ML-r²SCAN+rVV10 gives bilayer VNi2Se2 (remark: this method failed a lab check) a work of separation of 0.390 J/m².
ML-r²SCAN+rVV10 predicts that a-(HfO2)0.708(ZrO2)0.185(SiO2)0.082(Al2O3)0.026 (remark: a learned potential made the glass) has a density of 7.98 g/cm³.
ML-DFT-r2SCAN predicts that CsCuSe4W (space group I-4, No. 82) has a formation energy of -0.67 eV/atom.
ML-DFT-HSE06 gives Be on Al's site in AlZn4Cr3Fe4S16 (space group P1) (remark: further charges may be stable) a transition level above valence band (0/-1) of 0.21 eV.
ML-DFT-r2SCAN gives the Ir_O + O_Ir antisite pair in Ir6O (space group P-3m1, No. 164) (charge: 0) an energy to exchange two nearby atoms of 1.17 eV.
ML-DFT-r2SCAN predicts that a neutral O vacancy in LaMg2GaO5 (space group P21/c) (O-rich) has a formation energy of 4.87 eV.
ML-RPBE predicts that the (10-1) surface of C7H5MnNO5 (space group P21/c) has an adsorption energy of H by RPBE of 0.38 eV.
ML-r²SCAN with HSE06 band edges predicts that LaGa2 deposited on gallium nitride (10-10) (remark: this method failed a lab check) has an electron barrier of 0.95 eV.
ML-HSE06+SOC predicts that the MgSe1−xTex (x = 0.875)/CdS0.1875Se0.0625Te0.75 heterojunction, pseudomorphic on MgTe(001) (remark: this method failed a lab check) has an electron barrier from the first layer into the second of -1.19 eV.
an ML model of the study of a defect (r²SCAN+rVV10, against HSE06's band edges) predicts that a silicon atom occupying an aluminum lattice site in AlPSZn (space group P3m1, No. 156) (remark: further charges may be stable) has a defect's formation energy in mid-gap, under the growth that favours it of 0.23 eV.
ML-DFT-r2SCAN predicts that a-(SiO2)0.78(GeO2)0.17(MgO)0.05 (remark: a learned potential made the glass) has a static dielectric constant of 4.36.
ML-r²SCAN+rVV10 gives amorphous Mg55Al45 oxynitride with 12% N (remark: a learned potential made the glass) a formation energy of -2.80 eV/atom.
ML-DFT-HSE06 gives Sc3Sn8Bi4Te28Pb21 (space group Pm-3m) an estimated band gap of 0.00 eV.
ML-DFT-HSE06 predicts that RbGeTaTe5 (space group P-1) has an estimated band gap of 0.42 eV.
an ML model of the study of a defect (r²SCAN, against HSE06's band edges, with one trapped carrier's self-interaction removed) gives interstitial Li in Sr2AlNbO6 (space group Fm-3m) (remark: further charges may be stable) a defect's formation energy in mid-gap, under the growth that favours it of 0.57 eV.
ML-DFT-r2SCAN predicts that ZrIn in contact with a-Al2O3 (remark: a learned potential made the glass; this method failed a lab check) has an effective work function of 3.92 eV.